According to ML-DFT (r2SCAN), PdGeSe in Pca21 has a 450 nm reflectance of 54.7 %.